Machine-learning estimates, not calculations

ML-hybrid DFT (HSE06) run on monoclinic HfO2 in P21/c, O on Hf's site next to interstitial O finished: binding energy (positive if they attract) (O_Hf(+1) + O_i(+1) → O_Hf–O_i(+2)) = 1.14 eV
estimated hybrid DFT (HSE06) run on cubic scandium oxide in #206, fluorine–lanthanum complex (F(O)–La(Sc)) finished: binding energy (positive if they attract) (F_O(-1) + La_Sc(-2) → F_O–La_Sc(-3)) = 0.74 eV
estimated hybrid DFT (HSE06) run on sinoite (disilicon dinitride oxide), boron–phosphorus complex (B(Si)–P(O)) finished: binding energy (positive if they attract) (B_Si(0) + P_O(+1) → B_Si–P_O(+1)) = 2.77 eV
ML-predicted hybrid DFT (HSE06) run on A-type lanthanum oxide, cadmium–nitrogen complex (Cd(La)–Nᵢ) finished: binding energy (positive if they attract) (Fermi level at mid-gap) = 0.57 eV
estimated hybrid DFT (HSE06) run on sphalerite zinc telluride, tin–lithium complex (Sn(Zn)–Liᵢ) finished: binding energy (positive if they attract) (between neutral defects) = 0.23 eV
ML-hybrid DFT (HSE06) run on 4H-silicon carbide, beryllium–gallium complex (Be(C)–Ga(C)) finished: binding energy (positive if they attract) (Be_C(0) + Ga_C(0) → Be_C–Ga_C(0)) = 1.66 eV
ML-hybrid DFT (HSE06) run on β-Ga2O3 in C2/m, Na on Ga's site next to a vacancy of Ga finished: binding energy (positive if they attract) (Fermi level at the host's own trapped hole's level) = 1.68 eV
ML-predicted hybrid DFT (HSE06) run on cubic gallium arsenide, nitrogen–manganese complex (N(As)–Mnᵢ) finished: binding energy (positive if they attract) (N_As(0) + Mn_i(0) → N_As–Mn_i(0)) = 0.35 eV
ML-estimated hybrid DFT (HSE06) run on α-alumina in #167, silicon–strontium complex (Si(Al)–Sr(Al)) finished: binding energy (positive if they attract) (Si_Al(-3) + Sr_Al(-1) → Si_Al–Sr_Al(-4)) = -0.21 eV
estimated hybrid DFT (HSE06) run on monoclinic zirconia in #14, lithium–titanium complex (Li(Zr)–Ti(Zr)) finished: binding energy (positive if they attract) (Li_Zr(-1) + Ti_Zr(0) → Li_Zr–Ti_Zr(-1)) = 0.42 eV
estimated hybrid DFT (HSE06) run on bixbyite indium oxide in #206, zirconium–cobalt complex (Zr(In)–Coᵢ) finished: binding energy (positive if they attract) (Fermi level at the host's own trapped hole's level) = -1.37 eV
ML-estimated hybrid DFT (HSE06) run on HfSiO4 in I41/amd, Mg on Hf's site next to interstitial Ni finished: binding energy (positive if they attract) (Mg_Hf(-1) + Ni_i(+2) → Mg_Hf–Ni_i(+1)) = 3.23 eV
surrogate hybrid DFT (HSE06) run on wurtzite AlN in P63mc, Sr on Al's site next to a vacancy of N finished: binding energy (positive if they attract) (Sr_Al(0) + v_N(+2) → Sr_Al–v_N(+2)) = 3.65 eV
ML-predicted hybrid DFT (HSE06) run on wurtzite GaN in P63mc, P on N's site next to Zr on Ga's site finished: binding energy (positive if they attract) (Fermi level at the conduction band's bottom) = -0.21 eV
ML-hybrid DFT (HSE06) run on beta-silicon nitride, oxygen–zirconium complex (O(N)–Zr(Si)) finished: binding energy (positive if they attract) (O_N(-1) + Zr_Si(-2) → O_N–Zr_Si(-3)) = 1.49 eV
surrogate hybrid DFT (HSE06) run on wurtzite zinc oxide, fluorine–nitrogen complex (F(O)–N(O)) finished: binding energy (positive if they attract) (Fermi level at the valence band's top) = -1.25 eV
ML-predicted hybrid DFT (HSE06) run on rhombohedral perovskite lanthanum aluminate, germanium–vacancy complex (Ge(La)–V(O)) finished: binding energy (positive if they attract) (Ge_La(-2) + v_O(0) → Ge_La–v_O(-2)) = 1.03 eV
ML-estimated hybrid DFT (HSE06) run on tetragonal SrTiO3 in I4/mcm, C on O's site next to Te on O's site finished: binding energy (positive if they attract) (C_O(0) + Te_O(0) → C_O–Te_O(0)) = 0.73 eV
ML-estimated hybrid DFT (HSE06) run on 2H-molybdenum disulfide, germanium–manganese complex (Ge(Mo)–Mnᵢ) finished: binding energy (positive if they attract) (Fermi level at mid-gap) = 2.12 eV
ML-hybrid DFT (HSE06) run on InGaZnO4 in P2/m, F on O's site next to interstitial Co, an ordered alloy finished: binding energy (positive if they attract) (between neutral defects) = -0.25 eV
ML-hybrid DFT (HSE06) run on CuAu-I ordered In₀.₅Ga₀.₅As in #115, germanium–chromium complex (Ge(In)–Crᵢ), ordered alloy finished: binding energy (positive if they attract) (Fermi level at the conduction band's bottom) = -0.17 eV
ML-estimated hybrid DFT (HSE06) run on zinc-blende Si₀.₅Ge₀.₅ in #216, fluorine–strontium complex (F(Ge)–Sr(Si)), ordered alloy finished: binding energy (positive if they attract) (Fermi level at the conduction band's bottom) = 2.39 eV
estimated hybrid DFT (HSE06) run on calcium fluoride in #225, lanthanum–molybdenum complex (La(Ca)–Mo(Ca)) finished: binding energy (positive if they attract) (La_Ca(+1) + Mo_Ca(-1) → La_Ca–Mo_Ca(0)) = 0.69 eV
ML-predicted hybrid DFT (HSE06) run on alpha-quartz SiO2 in P3221, N on O's site next to Na on Si's site finished: binding energy (positive if they attract) (Fermi level at the valence band's top) = 4.03 eV